# A fitted model's guesses for known or invented materials

We ran ML-r2SCAN meta-GGA on Ta2NiPd8 [C2/m, #12] and found that its Drude plasma frequency is 2.8 eV.

When P63/mmc Ru(10-11) on C2/c Ta2O5(111) is calculated with ML-r2SCAN+rVV10 with HSE06 band edges (remark: this method failed a lab check), the n-SBH is 1.2 eV.

When a-TiO2–P2O5–Al2O3–ZrO2 (67.5 mol% TiO2, 14.6 mol% P2O5, 12.7 mol% Al2O3, 5.1 mol% ZrO2) is calculated with ML-r2SCAN+rVV10 (remark: a learned potential made the glass), the E-modulus is 96 GPa.

We ran ML-r2SCAN meta-GGA on a-SiO2–B2O3–Y2O3–P2O5 (83.7 mol% SiO2, 9.3 mol% B2O3, 3.5 mol% Y2O3, 3.5 mol% P2O5) (remark: a learned potential made the glass) and found that its ε(0) is 4.3.

We ran ML-HSE06 hybrid DFT on a-SiO2–La2O3–TiO2 (47.3 mol% SiO2, 21.2 mol% La2O3, 31.5 mol% TiO2) (remark: a learned potential made the glass) and found that its predicted band gap (tail states included) is 4.8 eV.

We ran ML-r2SCAN meta-GGA on RbC9 [C2/m, #12] and found that its compression modulus is 104 GPa.

We ran ML-r2SCANh on Cs6ZnGe2PdS9 [R-3, #148] and found that its high-frequency dielectric constant ε∞ is 3.8.

We ran ML-r2SCAN+rVV10 on a hexagonal KSnAs(10-10)/hexagonal Ru(0001) junction (remark: this method failed a lab check) and found that its interfacial work of separation is 1.9 J/m^2.

When a-Y2O3–TiO2–WO3 (31.6 mol% Y2O3, 42.1 mol% TiO2, 26.3 mol% WO3) is calculated with ML-r2SCAN+rVV10 (remark: a learned potential made the glass), the E-modulus is 98 GPa.

We ran ML-r2SCAN+rVV10 on Y2Ag2Sn3 [Cmcm, #63] and found that its predicted band gap Eg is 0.0 eV.

When Li6Ni2O7 [P-1, #2] is calculated with ML-r2SCAN+U and HSE06, the static dielectric constant ε0 is 14.

We ran ML-r2SCAN+rVV10 on Rb7H12O4 [C2] and found that its hole effective mass is 9 m0.

When Ta2Co on GaP(110) is calculated with ML-r2SCAN meta-GGA, the energy per unit interface area is 0.7 J/m^2.

We ran ML-r2SCAN+rVV10 on In(101)/ML MoTe2 and found that its work per unit area to rigidly separate the interface is 0.4 J/m^2.

When ordered Zn0.75Cd0.25O [Cmmm, #65] (300 K) is calculated with ML-r2SCAN meta-GGA, the kL (no isotope scattering) is 5 W m⁻¹ K⁻¹.

We ran ML-HSEsol on BiYTe3 [P-31m, #162] and found that its predicted band gap Eg is 1.4 eV.

When Zn0.5Cd0.5Se/AlAs0.1875Sb0.8125 on InP(001) is calculated with ML-HSE06 + spin-orbit coupling (remark: this method failed a lab check), the valence band offset ΔEv (positive if lower in AlAs0.1875Sb0.8125) is -1.3 eV.

We ran ML-r2SCAN meta-GGA on Mo82Al18 metallic glass (at.%) (remark: a learned potential made the glass) and found that its density is 8.8 g/cm3.

We ran ML-r2SCAN meta-GGA on ZnCd4SiHgSe2S5 [C2/m] (at 300 K) and found that its kL (no isotope scattering) is 0.8 W m⁻¹ K⁻¹.

When Sb solute in Ni at 800 K is calculated with ML-r2SCAN meta-GGA, the free energy change per solute atom on segregation from the bulk to grain boundaries is -0.7 eV.

We ran ML-r2SCAN+rVV10 with HSE06 band edges on monolayer phosphorene on Tl(10-10) (remark: this method failed a lab check) and found that its n-SBH is 0.3 eV.

We ran ML-r2SCAN meta-GGA on Ta4Nb3Fe7Co3 [C2/m, #12] and found that its predicted band gap Eg is 0.0 eV.

We ran ML-r2SCAN meta-GGA on the (11-20) surface of YAgSn [P-62m, #189] and found that its adsorption energy E_ads of F at the r2SCAN level is -2.9 eV.

We ran ML-r2SCAN meta-GGA on BaPtAs2 [I4/mmm, #139] and found that its E_form is -0.9 eV per atom.

When a neutral Ru vacancy in Co6Mo3Ru6W [P-6m2] (Ru-rich) is calculated with ML-r2SCAN meta-GGA, the defect formation energy is 2.4 eV.

When the (01-18) surface of In2Y5N3 [R-3m, #166] is calculated with ML-r2SCAN meta-GGA, the E_vac − EF is 2.8 eV.

When a-HfO2-SnO2-TeO2-TiO2 (molar ratio 49:22:19:10) is calculated with ML-r2SCAN+rVV10 (remark: a learned potential made the glass), the E-modulus is 110 GPa.

When Se solute in hcp Co at 500 K is calculated with ML-r2SCAN meta-GGA, the free energy change per solute atom on segregation from the bulk to grain boundaries is -0.7 eV.

We ran ML-r2SCAN meta-GGA on HfTi4MnSb2N2 [I4mm, #107] and found that its predicted band gap Eg is 0.0 eV.

When Na6DyTlCl12 [C2, #5] is calculated with ML-r2SCAN+rVV10, the electron effective mass m* is 1.7 m0.

We ran ML-r2SCAN meta-GGA on Sb solute in Co at 900 K and found that its free energy change per solute atom on segregation from the bulk to grain boundaries is -0.7 eV.

When the (100) surface of ordered K0.5Li0.5ScV2O7 [P21, #4] is calculated with an ML model of the study of adsorption in HSE06 (starting from r2SCAN's structures), the ΔE_ads(OH) at the HSE06 level is 2.0 eV.